# ML estimates for materials that may not exist

With ML-r²SCAN+rVV10, we obtain for a (311)-oriented surface of cubic Ga8As7N (F-43m, No. 216) a work function of 4.96 eV.
With ML-r2SCAN meta-GGA, we obtain for Sr2Ge3O8 (C2/m) (at 300 K) a lattice contribution to thermal conductivity in the isotopically pure limit of 5.1 W m-1 K-1.